Q: What does ML-DFT (PBEsol) give for La5Si2Sn3C (21-30) (space group P63/mcm)?
A: The surface energy is 0.9 J/m².

Q: What does ML-r²SCAN+rVV10 give for amorphous Ge64Fe21P12Hf3 oxide (remark: a learned potential made the glass)?
A: The Young's modulus is 51 GPa.

Q: What does ML-r2SCAN meta-GGA give for the (001) surface of Fe6Pt2C (space group P4/mmm)?
A: The work function is 4.9 eV.

Q: What does ML-r2SCAN meta-GGA give for La8Cu2In (001) (space group C2/m)?
A: The work function is 2.9 eV.

Q: What does ML-r2SCAN meta-GGA give for Mn9Co7 (110) (space group Cmmm)?
A: The work function is 4.0 eV.

Q: What does ML-r²SCAN+rVV10 give for a film of Au(111) on BaWO4(001) (remark: this method failed a lab check)?
A: The work of separation is 0.5 J/m².

Q: What does ML-r²SCAN+rVV10 give for SrZrSb (space group P4/nmm) (remark: without LO-TO splitting)?
A: The highest zone-center phonon is 206 cm⁻¹.

Q: What does ML-r²SCAN+rVV10 give for non-crystalline Al2O3-B2O3-Na2O-GeO2 (17.3 mol% B2O3, 8.7 mol% Na2O and 7.7 mol% GeO2, balance Al2O3) (remark: a learned potential made the glass)?
A: The density is 2.9 g/cm³.

Task: estimate the ML-r2SCAN meta-GGA result for Ba4SrGe3 (space group I4/mcm).
Answer: formation energy -0.7 eV per atom

Q: What does ML-r2SCAN meta-GGA give for the (101) surface of Al2Si2O7 (space group Pnma)?
A: The ionization energy is 8.1 eV.

Task: estimate the ML-r²SCAN+rVV10 result for Sb3AsTe6 (space group Pmc21).
Answer: bulk modulus 26 GPa

Q: What does ML-r²SCAN+rVV10 give for C14H13NO6 (space group P-1)?
A: The electron effective mass is 9 electron masses.

Task: estimate the ML-r²SCAN+rVV10 with HSE06 band edges result for a film of Rh(111) on zinc blende-type SiC(110).
Answer: electron barrier 0.9 eV

Q: What does ML-r²SCAN+rVV10 give for In(101) on PbWO4(001) (scheelite structure) (remark: this method failed a lab check)?
A: The work of separation is 0.4 J/m².

Q: What does ML-r²SCAN+rVV10 with HSE06 band edges give for Fm-3m PbTe(111) on Fm-3m PbF2(111)?
A: The valence offset (film less substrate) is 3.4 eV.

Q: What does ML-r²SCAN on a learned potential's paths give for Pt migration by the vacancy mechanism in PdPt3 (space group Pm-3m) (path: the easiest)?
A: The migration barrier is 1.3 eV.